Machine-learning estimates for materials that may not exist

ZrPd3 (P63/mmc, #194)
functional: ML-r2SCAN+rVV10
shear modulus G: 89 GPa

Cs3Mg2MnH11Pd (C2/m)
functional: ML-r²SCAN
optical permittivity ε_opt: 3.71

ScWSi (Pnma, #62)
functional: ML-r2SCAN, from the Fermi surface
mean plasma energy ħω_p: 3.11 eV

ZrZn on β-Ga2O3(010)
functional: ML-r²SCAN
energy per unit interface area: -1.64 J/m²

CuSnP (P3m1, #156)
functional: ML-r2SCAN+rVV10
plasma frequency ω_p: 5.20 eV

Sr2Ce9Mg6Al3S26 (C2/c, #15)
functional: ML-r²SCAN
K_0: 61 GPa

amorphous Zr0.58La0.24Hf0.1Ta0.08O1.92
functional: ML-r²SCAN
remark: a learned potential made the glass
static k value: 23.6

Fd-3m MgSc2S4(100) on P-3m1 ZrS2(0001)
functional: ML-r2SCAN+rVV10 with HSE06 band edges
valence band step from ZrS2 to MgSc2S4: -0.41 eV